Crystal & Symmetry & System & Functional & Result \\
\hline
HfNbS$_{3}$ & #12 & (010) facet & ML-BEEF-vdW, on RPBE's structures & CO adsorption energy (BEEF-vdW) -1.20 eV \\
Fe$_{3}$GaB & #12 & (101) facet & ML-RPBE & E$_{ads}$ of CO (RPBE) -1.49 eV \\
HfPtZn & Cmcm & (011) surface & ML-r2SCAN & E$_{ads}$ of NH$_{3}$ (r2SCAN) -1.20 eV \\
PtCu6 & R-3m & (10-17) surface & an ML model of the study of adsorption in HSE06+D4 (starting from r2SCAN's structures) & energy of adsorption of CO from the D4-corrected HSE06 hybrid functional -1.78 eV \\
SrO & P6222 & (10-10) surface & an ML model of the study of adsorption in HSE06+D4 (starting from r2SCAN's structures) & energy of adsorption of OH from the D4-corrected HSE06 hybrid functional 0.30 eV \\
Mn2FeNiB4 & Pmma & (001) surface & ML-RPBE & S adsorption energy (RPBE) -1.46 eV \\
Zr$_{4}$Ni$_{13}$Au$_{3}$ & #164 & (0001) facet & ML-RPBE & H adsorption energy (RPBE) -0.14 eV \\
Fe$_{3}$B$_{3}$TeRuAu$_{4}$ & #62 & (010) facet & an ML model of the study of adsorption in HSE06 (starting from r2SCAN's structures) & H adsorption energy (HSE06) 0.14 eV \\
La$_{2}$Pt$_{3}$Ge & #166 & (10$\bar{1}$7) facet & an ML model of the study of adsorption in HSE06 (starting from r2SCAN+rVV10's structures) & S adsorption energy (HSE06) -2.40 eV \\
Mo3PtSb8 & P2/m & (110) surface & an ML model of the study of adsorption in HSE06+D4 (starting from r2SCAN's structures) & energy of adsorption of OH from the D4-corrected HSE06 hybrid functional -0.14 eV \\
BaIn$_{4}$Ga & #63 & (041) facet & an ML model of the study of adsorption in HSE06 (starting from r2SCAN's structures) & Cl adsorption energy (HSE06) -1.53 eV \\
BiPtSe & Pca21 & (010) surface & ML-r2SCAN & oxygen adsorption energy calculated with the r²SCAN functional 2.00 eV \\
Sc$_{3}$Nb$_{4}$Ge$_{4}$ & #71 & (001) facet & ML-RPBE & O adsorption energy (RPBE) -2.52 eV \\
CrPt$_{3}$ & #65 & (131) facet & ML-RPBE & H adsorption energy (RPBE) -0.38 eV \\
FAlB & #63 & (010) facet & ML-RPBE & O adsorption energy (RPBE) 0.50 eV \\
ZrInSn & #63 & (010) facet & ML-RPBE & H adsorption energy (RPBE) 0.19 eV \\
C$_{2}$Cu$_{7}$Al$_{3}$ & #10 & (001) facet & ML-RPBE & N adsorption energy (RPBE) 0.50 eV \\
CaPtSn & P-62m & (11-21) surface & ML-RPBE & H adsorption energy (RPBE) -0.24 eV \\
Cr3Se2S2 & C2/m & (100) surface & an ML model of the study of adsorption in HSE06 (starting from r2SCAN's structures) & C adsorption energy (HSE06) 3.79 eV \\
Ti$_{3}$TaZn & #12 & (110) facet & an ML model of the study of adsorption in HSE06+D4 (starting from r2SCAN+rVV10's structures) & energy of adsorption of CO from the D4-corrected HSE06 hybrid functional -3.49 eV \\
Nb$_{3}$Mo$_{2}$C & #63 & (010) facet & ML-r2SCAN & fluorine adsorption energy calculated with the r²SCAN functional -2.41 eV \\
Mg$_{2}$Ir$_{3}$Ge$_{2}$ & #166 & (01$\bar{1}$4) facet & ML-RPBE & O adsorption energy (RPBE) 0.01 eV \\
Pb2ThO6 & Immm & (100) surface & ML-BEEF-vdW, on RPBE's structures & OH adsorption energy (BEEF-vdW) 1.42 eV \\
ZrRhSb & #62 & (210) facet & ML-RPBE & H adsorption energy (RPBE) -0.47 eV \\
Sr$_{2}$Ga$_{3}$P$_{3}$ & #71 & (112) facet & ML-BEEF-vdW, on RPBE's structures & BEEF-vdW carbon adsorption energy E$_{ads}$ 3.56 eV \\
Pb$_{2}$InSbO$_{6}$ & #225 & (100) facet & ML-RPBE & H adsorption energy (RPBE) -0.32 eV \\
Ge2TaNi & Fm-3m & (110) surface & ML-RPBE & E$_{ads}$ of CO (RPBE) -1.43 eV \\
La$_{6}$YIn$_{2}$ & #12 & (100) facet & ML-r2SCAN & E$_{ads}$ of HCOO (r2SCAN) -3.88 eV \\
TiTa$_{2}$CO$_{2}$ & #6 & (102) facet & an ML model of the study of adsorption in HSE06 (starting from r2SCAN's structures) & H$_{2}$O adsorption energy (HSE06) -1.02 eV \\
Zr$_{2}$W & #164 & (01$\bar{1}$1) facet & an ML model of the study of adsorption in HSE06 (starting from r2SCAN's structures) & OH adsorption energy (HSE06) -2.20 eV \\
Ag2SnTe3 & Imm2 & (101) surface & ML-r2SCAN & hydrogen adsorption energy calculated with the r²SCAN functional 0.09 eV \\
Cl$_{2}$Ge$_{2}$Se$_{3}$ & #15 & (010) facet & an ML model of the study of adsorption in HSE06+D4 (starting from r2SCAN+rVV10's structures) & E$_{ads}$(H) from HSE06+D4 0.91 eV \\